Estimates for ideal, clean interfaces

| crystal | functional | remark | interfacial work of separation [J m-2] |
|---|---|---|---|
| trigonal Sb2Te(0001) on CsCl-type ThTe(110) | ML-r2SCAN+rVV10 | - | 1 |
| P63/mmc AuSn(10-10) on I41/a BaWO4(001) | ML-r2SCAN+rVV10 | this method failed a lab check: work of separation | 0.4 |
| Pm-3m YPd3(100) on R-3m Sr3V2O8(0001) | ML-r2SCAN+rVV10 | this method failed a lab check: work of separation | 1.1 |
| RuAl(110) on a Mo-terminated A15-type Mo3Si(001) substrate | ML-r2SCAN+rVV10 | this method has passed no lab check, and failed one on pairs that react | 3.9 |
| Cmcm HfTe5(010) on P63mc CdS(10-10) | ML-r2SCAN+rVV10 | this method failed a lab check: work of separation | 0.3 |
| Pnma Ni3B(001) on Pm-3n V3Sn(100) | ML-r2SCAN+rVV10 | - | 4.7 |
| P63/mmc Lu(10-11) on Pmn21 WTe2(001) | ML-r2SCAN+rVV10 | - | 2 |
| orthorhombic Fe3Al2Si4(021) on body-centered tetragonal In(110) | ML-r2SCAN+rVV10 | - | 1.8 |
| hexagonal C(0001) on cubic BaTe(100) | ML-r2SCAN+rVV10 | this method failed a lab check: work of separation | 0.3 |
| cubic K2PtCl6(110) on cubic InSb(100) | ML-r2SCAN+rVV10 | - | 0.3 |
| C40 NbGe2(10-11) on L10 MnPt(110) | ML-r2SCAN+rVV10 | - | 3 |
| monoclinic Ni3Sn4(001) on tetragonal MnGa(001) | ML-r2SCAN+rVV10 | - | 3.4 |
| cubic PtSn2(111) on MAX-phase Ti2AlN(0001) | ML-r2SCAN+rVV10 | - | 2.9 |
| hexagonal Hf(10-11) on WC-type MoP(10-11) | ML-r2SCAN+rVV10 | - | 4.5 |
| cubic MgAu(111) on rhombohedral NaTlO2(10-14) | ML-r2SCAN+rVV10 | this method failed a lab check: work of separation | 1.5 |
| β-CdUO4(010) on cubic RbCaF3(100) | ML-r2SCAN+rVV10 | - | 0.6 |
| NaCl-type TbTe(100) on α-Ti3SiC2(10-12) | ML-r2SCAN+rVV10 | - | 1.4 |
| rhombohedral Al2O3(01-12) on cubic RuSi(110) | ML-r2SCAN+rVV10 | - | 1.1 |
| P63/mmc NiSb(0001) on I4/mcm Hf2Ge(112) | ML-r2SCAN+rVV10 | - | 3.8 |
| TiAl(101) on a B-terminated aluminium diboride-type ZrB2(0001) substrate | ML-r2SCAN+rVV10 | this method has passed no lab check, and failed one on pairs that react | 5.5 |
| hexagonal GaS(0001) on hexagonal AlN(0001)B | ML-r2SCAN+rVV10 | - | 0.7 |
| α-Ga(100) on hexagonal MoSe2(0001) | ML-r2SCAN+rVV10 | this method failed a lab check: work of separation | 0.4 |
| P6422 TaSi2(10-10) on I4/mmm HfH2(112) | ML-r2SCAN+rVV10 | - | 3.6 |
| Imma BaAg2(011) on I41/amd Mo2N(101) | ML-r2SCAN+rVV10 | - | 2.1 |
| bct Pa(110) on hexagonal LaCu2(10-11) | ML-r2SCAN+rVV10 | - | 2.7 |
| P21/m MoTe2(001) on I4/mmm Ca4Sb2O(001) | ML-r2SCAN+rVV10 | this method failed a lab check: work of separation | 0.4 |
| R-3c InBO3(10-11) on R-3m KYS2(10-14) | ML-r2SCAN+rVV10 | - | 0.9 |
| hexagonal Pd2Ge(11-21) on tetragonal Ta5Si3(110) | ML-r2SCAN+rVV10 | - | 3.8 |
| Pbam Y4C5(110) on Pmmn CuTe(001) | ML-r2SCAN+rVV10 | - | 1.1 |
| Hf(0001) on WB(110) (α-MoB structure) | ML-r2SCAN+rVV10 | this method has passed no lab check, and failed one on pairs that react | 4.8 |
| Cu(111) on a thortveitite-type Y2Si2O7(111) substrate | ML-r2SCAN+rVV10 | this method failed a lab check: a work of adhesion's change between two substrates | 0.8 |
| NaCl-type ThSe(100) on orthorhombic ZrGe2(010) | ML-r2SCAN+rVV10 | - | 2.2 |